Surrogate-model predictions

compound, theory, remark, work of separation W_sep [J/m²]
R-3m PtCoO2(0001) on Pnma SrCaGe(001), estimated r2SCAN+rVV10, this method failed a lab check: work of separation, 3.67
fcc Al(110)/cubic OsSi(100), estimated r2SCAN+rVV10, this method failed a lab check: work of separation, 3.47
fcc Ag(111)/wolframite InNbO₄(110), estimated r2SCAN+rVV10, this method failed a lab check: work of separation, 0.96
tetragonal ZnF₂(100)/cubic Rb₃AuO(110), estimated r2SCAN+rVV10, -, 0.62
P63/mmc Ru(0001) on R-3m RbLaO2(0001), estimated r2SCAN+rVV10, this method failed a lab check: work of separation, 0.5
tetragonal V₃B₂(110)/cubic Sc₃InN(100), estimated r2SCAN+rVV10, -, 3.34
hexagonal WN(10-10)/tetragonal MnF₂(101), estimated r2SCAN+rVV10, this method failed a lab check: work of separation, 1.04
L12 Ni₃Si(100)/tetragonal BaWO₄(001), estimated r2SCAN+rVV10, this method failed a lab check: work of separation, 1.08
hexagonal LaSeF(10-12)/cubic PbS(100), estimated r2SCAN+rVV10, -, 0.79
Fe(110) on HfSi(111) (FeB structure), estimated r2SCAN+rVV10, "this method has passed no lab check, and failed one on pairs that react", 3.8
hexagonal Ti(0001)/trigonal Ti₆O(0001), estimated r2SCAN+rVV10, -, 4.71
fcc Th(110)/hexagonal Tm(10-11), estimated r2SCAN+rVV10, -, 2.2
Cd(0001)–diamond-structured C(001) interface, estimated r2SCAN+rVV10, this method failed its lab check, 1.28
antiperovskite Na₃OCl(110)/cubic KCl(110), estimated r2SCAN+rVV10, -, 0.53
Fd-3m LaPt2(111) on Fm-3m LaTe(100), estimated r2SCAN+rVV10, -, 1.73
cubic Li₂AgSb(110)/orthorhombic KO(010), estimated r2SCAN+rVV10, -, 0.6
P63/mmc Al5C3N(0001) on Cccm SrGa2Te4(010), estimated r2SCAN+rVV10, -, 0.41
hexagonal LaZn₅(10-10)/orthorhombic AlGaN₂(100) [wurtzite (11-20)], estimated r2SCAN+rVV10, this method failed a lab check: work of separation, 2
Fm-3m CoSi2(111) on R-3c AlF3(0001), estimated r2SCAN+rVV10, this method failed a lab check: work of separation, 0.51
MoSi2-type OsAl₂(110)/tetragonal BaMoO₄(001), estimated r2SCAN+rVV10, -, 0.89
hexagonal PbI₂(0001) [4H polytype]/hexagonal GaS(0001), estimated r2SCAN+rVV10, -, 0.15
wurtz-stannite Cu₂ZnSiS₄(010)/hexagonal GaS(0001), estimated r2SCAN+rVV10, -, 0.31
CsCl-type NdHg(110)/hexagonal LaCu₂(10-11), estimated r2SCAN+rVV10, -, 1.93
orthorhombic BaAg₂(011)/hexagonal LiPd(0001), estimated r2SCAN+rVV10, -, 1.97